crystal & space group & case & method & result \\
\hline
BaMg$_2$Cd$_6$Se$_9$ & Cc & temperature: 300 & ML-r²SCAN+rVV10 & Tr(κ$_L$)/3 of the isotopically pure material at 300 K (BTE, r2SCAN functional) 0.82 W m-1 K-1 \\
SrLa$_2$P$_2$N$_6$ & P$\bar{1}$ & for T = 300 K & ML-r2SCAN & lattice contribution to thermal conductivity in the isotopically pure limit 3.8 W m-1 K-1 \\
Sr$_2$FeO$_3$Cl & P4/nmm & for T = 300 K & ML-r²SCAN+U & lattice contribution to thermal conductivity in the isotopically pure limit 3.7 W m-1 K-1 \\
Mg$_9$Te$_6$Se$_2$S & R$\bar{3}$ & temperature: 300 & ML-r²SCAN+rVV10 & Tr(κ$_L$)/3 of the isotopically pure material at 300 K (BTE, r2SCAN functional) 1.90 W m-1 K-1 \\
Bi$_2$GaZrVO$_9$ & Cm & - & ML-r2SCAN & Tr(κ$_L$)/3 of the isotopically pure material at 300 K (BTE, r2SCAN functional) 1.54 W m-1 K-1 \\
MgGaAlS2Se2 & P1 & at 300 K & ML-r²SCAN+rVV10 & lattice contribution to thermal conductivity in the isotopically pure limit 8.9 W m-1 K-1 \\
stannite-type Cu$_2$MnGeSe$_4$ & - & temperature: 300 & ML-r2SCAN & Tr(κ$_L$)/3 of the isotopically pure material at 300 K (BTE, r2SCAN functional) 4.9 W m-1 K-1 \\
AgC$_4$O$_2$Br$_2$ & P2$_1$/c & for T = 300 K & ML-r2SCAN & lattice contribution to thermal conductivity in the isotopically pure limit 0.74 W m-1 K-1 \\